# Predictions of a model fitted to DFT for possibly hypothetical materials (not calculations)

Compound & Space group & Case & Method & Remark & Formation energy with Fermi level in mid gap [eV] \\
\hline
MgMoO₆Te & P2₁2₁2, No. 18 & thulium dopant on a tellurium site, in the growth environment that most promotes this defect & ML-r2SCAN+rVV10 with HSE06 band edges & further charges may be stable & 2.13 \\
AgCd₂S₄Tl & I-42m, No. 121 & missing thallium atom, in the growth environment that most promotes this defect & ML-r2SCAN with HSE06 band edges & further charges may be stable & 2.34 \\
Te₂W & P6₃/mmc, No. 194 & chlorine dopant on a tellurium site, in the growth environment that most promotes this defect & ML-r2SCAN+rVV10 with HSE06 band edges & further charges may be stable & 1.35 \\
CdHgS₂ & P-4m2, No. 115 & sulfur on the mercury site, in the growth environment that most promotes this defect & ML-r2SCAN+rVV10 with HSE06 band edges & further charges may be stable & 1.69 \\